Estimates, from a fitted model

For each compound: ML-estimated band-gap energy [electron-volts]; ML-estimated modulus of rigidity [GPa]; ML-estimated thermal conductivity λ [W/mK]; ML-estimated CTE [ppm/K]
CuGaS0.25B1.75 is 1.5 75 15.5 10.9
Cu1.845Li0.205Mn0.98Sn0.99Se4 is 1.2 19.5 2.15 9.0
CoGa2Te4 is 1.0 20.0 2.87 10.4
Cs2SnBr1.89Cl4.11 (space group Fm-3m) is 3.8 5.7 0.62 39.8
Rb2ZnP2O7 is 6.7 21.7 1.36 21.1
PdSeO is 1.1 23.0 8.4 6.3
Ga0.77In0.23As0.72Sb0.28 is 0.73 36.5 6.0 6.4
MnAg2O3 is 1.2 30.2 2.09 9.8
Cs2SnI3.35Br2.65 is 1.6 5.4 0.407 39.9
SnZr0.21Ge0.79Se3 is 1.3 15.0 0.67 12.2
Pb0.83Ge0.17S is 1.3 17.8 0.61 17.5
Cs0.14K0.86SnI3 is 1.8 6.9 0.332 32.5
Au4Cu3O11Pb2 is 1.3 34.6 2.56 10.3
Bi0.69Sb1.31Te3 is 0.16 19.4 1.20 16.3
SbTeBr is 1.4 11.4 1.04 24.4
Cs2InGaTe4 is 1.8 8.5 0.63 27.5
Eu9Pd2W3S18Br13 is 1.5 14.1 1.16 17.4
Sb0.3Bi1.7Te3 is 0.16 19.2 1.19 15.3
Y8Sb2S15 is 2.0 29.9 1.09 12.5
Cu2FeAgS4 is 0.77 19.2 2.77 7.8
Ca2Ni(SO3)3 is 4.0 25.4 2.18 15.1
K2Yb5Al3O13 is 4.1 67 4.01 9.4
CCl3.9F0.1 is 5.9 4.01 1.31 38.3
LiAg3WO5 is 2.5 19.1 1.05 16.9
Zr4Tl2O9 is 3.5 47.4 2.27 8.3
Rb2LiYb3SiSe8 is 1.8 17.6 0.92 17.7
La0.2Y0.8H3 is 2.4 49.9 4.05 13.5
AlSnTe is 1.2 16.4 9.0 11.4
Cs2PbSn3Se8 (space group P212121) is 1.6 9.3 0.408 21.2
Rb2ZrBr6 is 3.4 7.2 0.58 36.1
Sr0.98Ba0.02Ca2P2 is 2.2 25.6 3.69 14.3
K2Ag4GePdS6 is 1.7 12.3 0.350 20.2